Estimated by a model fitted to DFT

[ML-predicted HSE06] monoclinic HfO2, nearest-neighbor pair of substitutional fluorine on the oxygen sublattice and cadmium in place of one hafnium atom (remark: shallow levels aren't counted): +1/0 level relative to the VBM = 0.82 eV
[ML-estimated HSE06] rutile TiO2, H interstitial with one P atom in place of a host O atom as its nearest neighbour: pair binding energy (P_O(-1) + H_i(+1) → P_O–H_i(0)) = 0.38 eV
[ML-HSE06] monoclinic ZrO2 [P21/c], complex of a Ca atom occupying a Zr site and a W_Zr substitution: binding energy (positive if they attract) (between neutral defects) = 5 eV
[surrogate r2SCAN] SiC [F-43m], interstitial P diffusion, 3C, charge +3: hopping barrier for long-range diffusion = 2.49 eV
[estimated HSE06] wurtzite ZnO, In atom at an interstitial site in the +1 charge state: migration energy = 0.79 eV
[estimated HSE06] Ge [Fd-3m], Mn_Ge-V_Ge pair, q = -2, diamond-cubic: migration barrier = 1.08 eV
[ML-HSE06] B1 MgO, Ni on Mg's site next to a vacancy of Mg (remark: shallow levels aren't counted): transition level above valence band (+2/+1) = 0.18 eV
[ML-estimated HSE06] bixbyite In2O3 [Ia-3], 1NN complex of an interstitial O atom with Be occupying one In site (remark: shallow levels aren't counted): transition level above valence band (+1/0) = 1.37 eV